Sc3MgC [Pmmm] / ML-r2SCAN / G 53 GPa
YAlSnTe [Cc, #9] / ML-r2SCAN+rVV10 / G 29.3 GPa
Pr4Ca3O9 [Ama2, #40] / ML-r2SCAN+rVV10 / G 55 GPa
Cu2Ba2TeS3 [C2, #5] / ML-r2SCAN / G 17.6 GPa
Bi4SbAs3P8 [R3m, #160] / ML-r2SCAN+rVV10 / G 27.2 GPa
MgHf3Po6 [R-3, #148] / ML-r2SCAN / G 21.4 GPa
Al20Si4Sb15 [I-4m2, #119] / ML-r2SCAN / G 28.4 GPa
Sr2LaTaO6 [Pc, #7] / ML-r2SCAN+rVV10 / G 59 GPa
BaSrRuNbO6 [P-31m] / ML-r2SCAN / G 77 GPa
LaMn4Sn6 [I-42m] / ML-r2SCAN / G 30.3 GPa
Ra3Mg4Fe3Sb2O15 [P-62m] / ML-r2SCAN+U / G 55 GPa
CaAlCd2Cu2 [P-3m1, #164] / ML-r2SCAN / G 30.1 GPa
Ca4Ni2RhC5 [C2/m, #12] / ML-r2SCAN / G 31.9 GPa
Sr2NpZrO6 [Ima2] / ML-PBEsol / G 62 GPa
FeZnPd [Pmmm, #47] / ML-r2SCAN / G 50 GPa
CaLaAu2 [Amm2, #38] / ML-r2SCAN / G 19.3 GPa
Ta2VCo3Ge3 [Fdd2, #43] / ML-r2SCAN / G 109 GPa
CaPd3Ga2 [P6_3/mmc, #194] / ML-r2SCAN / G 41.2 GPa
KTl3Cu4O4 [C2, #5] / ML-r2SCAN+U / G 9.1 GPa
NaIn5Te8 [P-42m, #111] / ML-r2SCAN+rVV10 / G 11.4 GPa
ZrAl7V7O28(SO4) [P1, #1] / ML-PBEsol / G 53 GPa
Ba(SCN)Cl·K2O [Pnma] / ML-r2SCAN+rVV10 / G 13.5 GPa
Zr2Co5WFe2 [Pmm2] / ML-r2SCAN / G 73 GPa
Ce2Ti2GaSb [P6_3/mmc, #194] / ML-r2SCAN / G 41.6 GPa